All results below come from a machine-learned surrogate that estimates what the named method would give; none is a calculation or measurement. Some random noise has been added.

We consider an extra Ag atom between lattice sites where Ti0.6Zn0.4O1.6 meets SiGe(001) (remark: an idealized interface; a learned potential made the glass), for which the ML-predicted DFT-r2SCAN interface segregation energy (referenced to the dopant inside the semiconductor, negative if the best interface site attracts it) is -1.6 eV.
The ML-predicted r²SCAN+rVV10 result for the relaxed interfacial work of separation of Ag(001) deposited over N at 0.40 monolayer coverage on anti-rutile-structured Ti2N(101) (remark: this method has passed no lab check, and failed one on pairs that react) is 2.3 J m-2.
With ML-predicted DFT-HSE06, the total cluster binding energy for a vacant site bordered by two As and two Sn in substitutional positions in diamond cubic silicon (remark: all defects neutral) is about 4.93 eV.
At the ML-predicted DFT-r2SCAN level, the relaxed interfacial work of separation for Ir(111) on spinel-structured ZnGa2O4(001) with 13.0 C atoms per square nanometre where the two meet (remark: not checked against measurements) is about 1.0 J m-2.
We consider Fe(110) on Co2Si-structured Ni2Si(210) with 11.3 F atoms per square nanometre between them (remark: not checked against measurements), for which the ML-predicted DFT-r2SCAN relaxed work of separation is 0.46 J m-2.
Evaluating the pair binding energy for neutral pair from neutral constituents (positive = bound) for the (P_O + Pt_Zr) complex in zircon (ZrSiO4) with ML-predicted DFT-HSE06 gives 3.26 eV.
Checked the ML-predicted DFT-r2SCAN work of separation after relaxation for W(110)/V-terminated A15-structured V3Si(001) with Ti at a coverage of 0.67 ML between film and substrate (remark: not checked against measurements) and got 5.21 J m-2.
Estimated interfacial work of separation for W(110) on SiO2(101) (α-cristobalite type) with 1.3e15 atoms/cm² of H trapped beneath the film (remark: not checked against measurements) (ML-predicted DFT-r2SCAN): 0.2 J m-2.
For a single Ru interstitial trapped by a vacancy whose nearest neighbours include two P in diamond-cubic Ge (Fd-3m), the ML-predicted DFT-HSE06 trapping energy (energy released when the neutral cluster binds one more neutral interstitial) is about 3.93 eV.
In the ML-predicted r²SCAN+rVV10 description of ZrO2(101) (tetragonal zirconia type) coated with Na(110), with 0.56 ML of C at the boundary (remark: this method failed a lab check: a work of adhesion's change between two substrates), the work of separation (relaxed, with the impurity staying on whichever surface gives the lower energy) is 0.54 J m-2.
In this work, the solute segregation energy (energy with the dopant at its preferred interface site less that with it in the semiconductor) for one W atom in an interstitial position where TaN meets Si(111) (remark: an idealized interface) at the ML-predicted DFT-r2SCAN level is about -0.89 eV.
Here the binding energy for neutral defects (energy released on pairing) for La on Ga's site next to interstitial Ta in β-Ga2O3 (C2/m) is given by ML-predicted DFT-HSE06 as about 0.3 eV.
